Machine-learning estimates for real and hypothetical materials (not calculations):

a film of MgAl2Se4 (0001) on BAs (110) was studied in ML-r²SCAN+rVV10 (remark: this method failed a lab check), where its interfacial work of separation equals 0.2 J/m².
Within ML-r²SCAN+rVV10, Ibam SiS2(100) on F-43m ZnSe(111)A (remark: this method failed a lab check) is found to have an interfacial work of separation of 0.2 J/m².
a film of Hf3AlN (010) on KCl (100) was studied in ML-r²SCAN+rVV10 (remark: this method failed a lab check), where its interfacial work of separation equals 0.6 J/m².
a film of AgAlSe2 (101) on Li2Te (111), coincidence cell 2 was studied in ML-r²SCAN+rVV10 (remark: this method failed a lab check), where its interfacial work of separation equals 0.5 J/m².
Within ML-r²SCAN+rVV10, a film of ScGe2 (010) on Ca4Sb2O (001) (remark: this method failed a lab check) is found to have an interfacial work of separation of 1.0 J/m².
Fm-3m HfC(100) on R-3c Ba3W2O9(01-12) was studied in ML-r²SCAN+rVV10 (remark: this method failed a lab check), where its interfacial work of separation equals 0.7 J/m².
Within ML-r²SCAN+rVV10, a film of cubic ZrO2 (110) on Nb4O5 (100) (remark: this method failed a lab check) is found to have an interfacial work of separation of 2.9 J/m².
P4/nmm NdOCl(001) on F-43m AlAs(110) was studied in ML-r²SCAN+rVV10 (remark: this method failed a lab check), where its interfacial work of separation equals 0.3 J/m².
Within ML-r²SCAN+rVV10, a film of Pt3Si (11-1) on Ir (111) (remark: this method failed a lab check) is found to have an interfacial work of separation of 4.2 J/m².
a film of NbIr3 (111) on SiO2 (101) [I-42d] was studied in ML-r²SCAN+rVV10 (remark: this method failed a lab check), where its interfacial work of separation equals 2.6 J/m².
Within ML-r²SCAN+rVV10, a film of Zn (0001) on Mo2N (100) (remark: this method failed a lab check) is found to have an interfacial work of separation of 2.2 J/m².
a film of rhombohedral BaTiO3 (11-20) on ScNiSb (100) was studied in ML-r²SCAN+rVV10 (remark: this method failed a lab check), where its interfacial work of separation equals 1.4 J/m².
a film of TiSb2 (101) on rhombohedral Ga2O3 (0001) was studied in ML-r²SCAN+rVV10 (remark: this method failed a lab check), where its interfacial work of separation equals 1.2 J/m².
a film of Rb3AuO (110) on MgAl2C2 (0001) was studied in ML-r²SCAN+rVV10 (remark: this method failed a lab check), where its interfacial work of separation equals 0.3 J/m².
a film of Tm2O2S (0001) on SnO2 (101), coincidence cell 3 was studied in ML-r²SCAN+rVV10 (remark: this method failed a lab check), where its interfacial work of separation equals 2.1 J/m².
a film of hexagonal La (0001) on CoSn2 (101) was studied in ML-r²SCAN+rVV10 (remark: this method failed a lab check), where its interfacial work of separation equals 2.3 J/m².
Within ML-r²SCAN+rVV10, a film of Li (100) on cubic CdS (110) (remark: this method failed a lab check) is found to have an interfacial work of separation of 1.6 J/m².
Within ML-r²SCAN+rVV10, a film of Gd2Ti2O7 (100) on CoSi2 (111) (remark: this method failed a lab check) is found to have an interfacial work of separation of 1.6 J/m².
Fd-3m C(100) on I-4 Cu2ZnSnS4(001), fit 2 was studied in ML-r²SCAN+rVV10 (remark: this method failed a lab check), where its interfacial work of separation equals 2.4 J/m².
a film of Pd3S (110) on Ac (110), coincidence cell 2 was studied in ML-r²SCAN+rVV10 (remark: this method failed a lab check), where its interfacial work of separation equals 3.7 J/m².
a film of TaSi2 (10-10) on BaAu2O4 (110) was studied in ML-r²SCAN+rVV10 (remark: this method failed a lab check), where its interfacial work of separation equals 4.6 J/m².
a film of Ni2B (101) on Y6WO12 (10-11) was studied in ML-r²SCAN+rVV10 (remark: this method failed a lab check), where its interfacial work of separation equals 1.7 J/m².
Fm-3m NbN(100) on I41/amd TiO2(101) was studied in ML-r²SCAN+rVV10 (remark: this method failed a lab check), where its interfacial work of separation equals 1.4 J/m².
Fd-3m La2Sn2O7(100) on P63/mmc WSe2(0001) was studied in ML-r²SCAN+rVV10 (remark: this method failed a lab check), where its interfacial work of separation equals 0.4 J/m².
Within ML-r²SCAN+rVV10, a film of AgAlTe2 (101) on MgTiO3 (0001), coincidence cell 2 (remark: this method failed a lab check) is found to have an interfacial work of separation of 0.6 J/m².
a film of Co2AlSi2 (0001) on Pd2Si (0001) was studied in ML-r²SCAN+rVV10 (remark: this method failed a lab check), where its interfacial work of separation equals 2.9 J/m².
a film of LaZn5 (0001) on Ge (111), coincidence cell 2 was studied in ML-r²SCAN+rVV10 (remark: this method failed a lab check), where its interfacial work of separation equals 2.2 J/m².
Within ML-r²SCAN+rVV10, P63/mcm Hf5Ge3(10-10) on P63/m Si3N4(10-10) (remark: this method failed a lab check) is found to have an interfacial work of separation of 3.6 J/m².
Within ML-r²SCAN+rVV10, a film of TaN (10-10) [P-62m] on Te2SO7 (110) (remark: this method failed a lab check) is found to have an interfacial work of separation of 2.7 J/m².
Within ML-r²SCAN+rVV10, a film of TiRe (111) on Ni3B (011) (remark: this method failed a lab check) is found to have an interfacial work of separation of 5.5 J/m².
a film of AlP (110) on Sr2Ru3O10 (100) was studied in ML-r²SCAN+rVV10 (remark: this method failed a lab check), where its interfacial work of separation equals 1.7 J/m².
a film of ZnTe (110) on RuSi (100), coincidence cell 2 was studied in ML-r²SCAN+rVV10 (remark: this method failed a lab check), where its interfacial work of separation equals 1.4 J/m².